Rough figures, taken from calculations and perturbed at random.

What does approximate PBE0 give for the binding energy (energy cost of separating the pair) for Ti_Hf[0] + V_Si[−4] ⇌ (Ti_Hf–V_Si)[−4] of a nearest-neighbor Ti_Hf–V_Si pair in HfO₄Si (No. 141) (remark: Ti_Hf–v_Si(-4) may not be converged; Ti_Hf–v_Si can rearrange into a lower defect; v_Si(-4) may not be converged; v_Si can rearrange into a lower defect)? 1.32 eV.
Method: approximate r2SCAN; property: ΔE relative to the closest pair (lowest found, q = +2, d = 3.85 Å); structure: a nearest-neighbor Si_Al–Zr_Al pair in alpha-Al₂O₃; value: about -0.06 eV.
If approximate HSE06 is used for Alᵢ diffusion in OSn (No. 129, tetragonal, +1 charge state) (remark: r2SCAN's barrier changed by +0.39 eV from the smaller supercell to the larger, so it may not be converged in the cell's size), the resulting (0 0 1) in-plane migration barrier is 1.56 eV.
For interstitial F at the Si/Si₀.₇₅Ge₀.₂₅(001) interface (1.66·10¹⁴ at./cm²) (remark: the alloy is an ordered stand-in), approximate r2SCAN gives the energy to move the impurity from the Si₀.₇₅Ge₀.₂₅ interior to the silicon interior as about -0.1 eV.
Checked the approximate r2SCAN upper-bound migration barrier for 3D percolation for V_O-mediated S_O diffusion in OZn (No. 186, wurtzite, neutral) (remark: In r2SCAN, at the highest saddle, a mostly filled level lies 0.18 eV above the host's conduction edge, so with that method's gap the defect may not hold this charge there) and got 2.33 eV.
Within the approximate HSE06 approximation, the trap level Et − Ev (−2/−3) for Ti on Hf's site next to interstitial H in monoclinic HfO2 (P21/c) takes the value about 5.53 eV.
The approximate HSE06 value of the 3D migration energy barrier Em for Wᵢ diffusion in O₃Sc₂ (No. 206, bixbyite, +6 charge state) (remark: r2SCAN's barrier changed by -1.05 eV from the smaller supercell to the larger, so it may not be converged in the cell's size; In r2SCAN a form with the displaced host atom further from the guest, or the host further rearranged, lies up to 1.3 eV below the lowest compact form) is 2.35 eV.
We consider a WSeS/MoTeS van der Waals heterostructure (remark: this method failed a lab check: barrier for holes), for which the approximate r²SCAN+rVV10 with HSE06 band edges valence band offset Ev(MoTeS) − Ev(WSeS) is about -0.60 eV.
Our approximate r²SCAN+rVV10 estimate of the interface separation energy for P42/nmc HfO2(100) on F-43m CuCl(100) is about 1.24 J/m².
For Bi on Si's site next to Ge on Si's site in diamond cubic Si (Fd-3m), the binding energy (energy cost of separating the pair) for neutral defects expected from approximate HSE06 is about 0.07 eV.
Applied to a nearest-neighbor Ga_Zn–Ga_Zn pair in wurtzite OZn (No. 186), approximate HSE06 gives the binding energy (energy cost of separating the pair) for neutral defects as about -0.75 eV.
Question: For a nearest-neighbor Hf_Y–V_Y pair in cubic O₃Y₂ (remark: the host may rearrange around Hf_Y–v_Y(+1)), what is the trap level Et − Ev (+1/−2) in approximate PBE0? Answer: about 1.72 eV.
We consider P-3m1 La2O3(0001) on Pnma YF3(101), for which the approximate r²SCAN+rVV10 with HSE06 band edges conduction band offset Ec(La₂O₃) − Ec(YF₃) is -1.90 eV.
In approximate HSE06, the trap depth Ec − Et (+5/+4) associated with a nearest-neighbor La_Zr–N_O pair in monoclinic O₂Zr (No. 14) (remark: the host may rearrange around La_Zr–N_O(+5); La_Zr–N_O(+5) may not be converged; the host may rearrange around La_Zr–N_O(+4)) is 4.5 eV.
Estimated binding energy (energy cost of separating the pair) for neutral defects for Ga on Al's site next to interstitial H in wurtzite AlN (P63mc) (approximate HSE06): 0.48 eV.
For an orthorhombic Si₂CN₄(100)/cubic Th₃P₄(110) junction, the approximate r²SCAN+rVV10 with HSE06 band edges conduction band offset Ec(Si₂CN₄) − Ec(Th₃P₄) is about 3.6 eV.
